Surrogate-model predictions

Q: What does ML-r²SCAN+rVV10 give for hexagonal Be (0001) on a cubic SnF3 (100) substrate (remark: this method failed a lab check: work of separation)?
A: The work of separation W_sep is 0.6 J/m2.